# Neural-network predictions

With ML-r2SCAN, we obtain for YMo2BiO9 [Pm-3] a heat of formation of -2.35 eV/atom.